Compound & Space group & Functional & Predicted energy band gap [eV] \\
\hline
Ca$_{3}$La$_{2}$P$_{2}$Si$_{4}$Te$_{6}$Yb & C2/m & ML-hybrid DFT (HSE06) & 0.81 \\